AlAsMgS (R3m, rhombohedral) by ML-r2SCAN → shear modulus 31.7 GPa
In3NbO8 (P2) by ML-r2SCAN+U → K0 159 GPa
Sb (R-3m, rhombohedral), Ga as a dilute alloying solute by ML-r2SCAN+rVV10 → impurity solution energy relative to its pure element 0.24 eV
FLaO (R-3m, rhombohedral), N_{O}, at the defect's most favorable μ limit by ML-r2SCAN with HSE06 band edges (remark: further charges may be stable) → defect formation energy at mid-gap 1.12 eV